Machine-learning estimates, not calculations

ML-predicted HSE06 predicts that a nearest-neighbor pair of a vacant C site and substitutional Ni on the C sublattice in 3C-SiC (remark: shallow levels aren't counted) has a ε(+1/0) above the valence band maximum of 1.25 eV. ML-HSE06 gives one C atom in an interstitial position immediately neighbouring an extra Cr atom between lattice sites in diamond cubic Si (remark: shallow levels aren't counted) a ε(+1/0) − E_V of 0.25 eV.